Estimates from a network trained on simulations (not simulated directly)

tetragonal Ag2GaBSe4 in #82 by ML-r2SCAN and r2SCAN+rVV10 => static permittivity 10.2
Mg5Cd3Hg2Te10 in P-4m2 by ML-r2SCAN and r2SCAN+rVV10 => electronic permittivity 6.90
triclinic HoLu2Mg2ZnP3O3 in #2 by ML-r2SCAN (remark: 4f levels left out) => predicted band gap 1.35 eV
V2Cr7In7F51 in P1 by ML-r2SCAN+U => mean electron mass 25.8 m_e
(001) monoclinic Hg(C5H3N6)2·2H2O surface in #14 by ML-r2SCAN+rVV10 => surface energy 0.21 J/m2
monoclinic Pb2ZrMoO6 in #5 by ML-r2SCAN+U and HSE06 => electronic permittivity 6.41
silicon/GeSn (6.25% Sn) heterojunction on a (110) Si substrate by ML-HSE06 + spin-orbit coupling (remark: this method failed a lab check) => electron barrier from the first layer into the second -0.01 eV
tetragonal ZrTi3Fe4Sb4 in #121 by ML-r2SCAN => bulk modulus 114 GPa
a-SiO2/a-HfO2 heterostructure with a ternary oxide interlayer of 75 cation% Y and 25 cation% Pb by ML-r2SCAN (remark: a learned potential made the glass; this method failed a lab check; the HfO2 is largely crystalline) => threshold shift -0.564 V
Ba6Pt in Pnma, (130) surface by ML-r2SCAN => work function 2.34 eV
PdNi3Ge8 in Pm-3m by ML-r2SCAN => mean linear thermal expansion at 300 K 13.9 ppm/K
tetragonal K3Mg2ICl6 in #139 by ML-r2SCAN+rVV10 => bulk modulus 27.3 GPa
titanium aluminide (101) in contact with ruthenium diboride (110) by ML-r2SCAN+rVV10 (remark: this method failed a lab check) => work of separation 4.23 J/m²
orthorhombic Y6Zr3Zn2Cu5Ag in #65 by ML-r2SCAN => bulk modulus 81 GPa
amorphous Sb-Ge-Te-S (26 at.% Ge, 21 at.% Te and 20 at.% S, balance Sb) by ML-r2SCAN with HSE06's shift (remark: a learned potential made the glass; this method failed a lab check) => predicted Tauc gap 0.45 eV
potassium niobate (010) [Amm2] deposited on hafnium oxide (10-1) [P21/c] by ML-r2SCAN+rVV10 with HSE06 band edges => valence offset (film less substrate) -0.54 eV
In2SiPS3 in Cm by ML-r2SCAN and r2SCAN+rVV10 => static permittivity 12.4
tetragonal Hf3V in #123 by ML-r2SCAN => phonon-limited resistivity at 300 K 67 μΩ cm
largely disordered PdFe on a-ZrO2, with 4.5 interfacial O atoms per nm² by ML-r2SCAN (remark: a learned potential made the glass) => unrelaxed work of separation 2.75 J/m²
orthorhombic YRhZn in #62 by ML-r2SCAN => plasma frequency 3.91 eV
Ba2Ag2SeSF2 in P4mm by ML-r2SCAN (remark: without LO-TO splitting) => top optical phonon 278 cm-1
amorphous gallium sodium oxide (Na/(Ga+Na) = 0.47) by ML-r2SCAN (remark: a learned potential made the glass) => static dielectric constant 9.3
amorphous As-Ge-Se-Si (29 at.% Ge, 29 at.% Se and 10 at.% Si, balance As) by ML-r2SCAN+D3 (remark: a learned potential made the glass) => predicted gap without tail states 1.37 eV
orthorhombic TcGaGe in #63 by ML-r2SCAN => hole mass 0.36 m_e
rhombohedral Sr2Zr2Ta4GeN12 in #166 by ML-r2SCAN => energy of formation -1.24 eV/atom
tetragonal WPd14Cu in #123 by ML-r2SCAN => phonon-limited resistivity at 300 K 21.5 μΩ cm
boron arsenide (110) [F-43m]/cadmium sulfide (110) [F-43m] by ML-r2SCAN+rVV10 (remark: this method failed a lab check) => work of separation 0.89 J/m²
P6322 CaTa4O11(11-20) on Pnma Sb2S3(100) by ML-r2SCAN+rVV10 with HSE06 band edges => valence offset (film less substrate) -2.15 eV
F-43m BN(110) on Pnma LaRhO3(001), fit 3 by ML-r2SCAN+rVV10 with HSE06 band edges => valence offset (film less substrate) -0.32 eV
C2H6IBrO4S2 in P21/c by ML-r2SCAN+rVV10 => mean electron mass 4.9 m_e
lanthanum oxide (0001) [P-3m1]/magnesium diboride (0001) [P6/mmm], coincidence cell 3 by ML-r2SCAN+rVV10 (remark: this method failed a lab check) => work of separation 1.74 J/m²
tetragonal ZrPd3Ga4 in #99 by ML-r2SCAN => bulk modulus 139 GPa